lithium gallium sulfide in I-42d, diffusion of interstitial Li, ion charge: 1, path: the easiest
functional: ML-r²SCAN+rVV10 on a learned potential's paths
migration energy: 0.44 eV

zinc(II) oxide in Fm-3m, diffusion of interstitial Zn, ion charge: 2, path: the easiest
functional: ML-r²SCAN on a learned potential's paths
migration energy: 0.21 eV

CuInSiS4 in I-4, Si migration by the interstitial mechanism, charge: 2, path: the easiest
functional: ML-r²SCAN+rVV10 on a learned potential's paths
migration energy: 1.02 eV

calcium metagermanate in Pm-3m, diffusion of interstitial Ca, ion charge: 2, path: the easiest
functional: ML-r²SCAN on a learned potential's paths
migration energy: 0.85 eV

MgP2 in P21/c, vacancy-mediated Mg self-diffusion, ion charge: 2, path: the easiest
functional: ML-r²SCAN on a learned potential's paths
migration energy: 0.82 eV

Ba2H14C20O7 in P4/m, O migration by the vacancy mechanism, charge: -2, path: the easiest
functional: ML-HSE06 on a learned potential's paths
migration energy: 1.47 eV

Mg3SnO in Pm-3m, Mg migration by the interstitial mechanism, charge: 2, path: the easiest
functional: ML-r²SCAN on a learned potential's paths
migration energy: 0.20 eV

Ni10Si8O3 in P6/mmm, vacancy-mediated O self-diffusion, path: the easiest
functional: ML-r²SCAN on a learned potential's paths
migration energy: 1.77 eV

Ba2MgBr6 in P21/c, diffusion of interstitial Mg, ion charge: 1, path: the easiest
functional: ML-HSE06 on a learned potential's paths
migration energy: 0.66 eV

Mg2Hf5O12 in P-1, vacancy-mediated O self-diffusion, ion charge: -2, path: the easiest
functional: ML-r²SCAN on a learned potential's paths
migration energy: 0.78 eV

ZrSr2 in Cmcm, diffusion of interstitial Sr, path: the easiest
functional: ML-r²SCAN on a learned potential's paths
migration energy: 0.11 eV

KGa2(N3)N2 in Cmc21, vacancy-mediated N self-diffusion, ion charge: -3, path: the easiest
functional: ML-HSE06 on a learned potential's paths
migration energy: 1.06 eV

zinc metatitanate in P-3m1, vacancy-mediated O self-diffusion, ion charge: 3, path: the easiest
functional: ML-r²SCAN+U on a learned potential's paths
migration energy: 0.66 eV

Zr3Mn6In3Co4Cu in Fm-3m, diffusion of interstitial Mn, path: the easiest
functional: ML-r²SCAN on a learned potential's paths
migration energy: 0.76 eV

Y2GeTe7 in Cmmm, Y migration by the interstitial mechanism, path: the easiest
functional: ML-r²SCAN on a learned potential's paths
migration energy: 0.88 eV

Sr3Ir2 in R-3, diffusion of interstitial Sr, path: the easiest
functional: ML-r²SCAN on a learned potential's paths
migration energy: 0.37 eV

Sc2TiO in Cmcm, diffusion of interstitial O, path: the easiest
functional: ML-r²SCAN on a learned potential's paths
migration energy: 1.71 eV

Fe2AlC in R-3m, C migration by the interstitial mechanism, path: the easiest
functional: ML-r²SCAN on a learned potential's paths
migration energy: 1.04 eV

Al6Sb4O15 in P3, diffusion of interstitial Sb, ion charge: 2, path: the easiest
functional: ML-r²SCAN on a learned potential's paths
migration energy: 0.83 eV

moly disilicide in P6222, vacancy-mediated Si self-diffusion, path: the easiest
functional: ML-r²SCAN on a learned potential's paths
migration energy: 0.43 eV

Sc4Ge3 in I-43d, vacancy-mediated Sc self-diffusion, ion charge: 3, path: the easiest
functional: ML-r²SCAN on a learned potential's paths
migration energy: 0.99 eV

Nb3Ga2 in I4/mmm, Nb migration by the interstitial mechanism, path: the easiest
functional: ML-r²SCAN on a learned potential's paths
migration energy: 0.30 eV

BaTiSi2O7 in C2, vacancy-mediated Ti self-diffusion, ion charge: 2, path: the easiest
functional: ML-HSE06 on a learned potential's paths
migration energy: 2.26 eV

Nd3InO6 in Ia-3, O migration by the vacancy mechanism, charge: -2, path: the easiest
functional: ML-HSE06 on a learned potential's paths
migration energy: 0.78 eV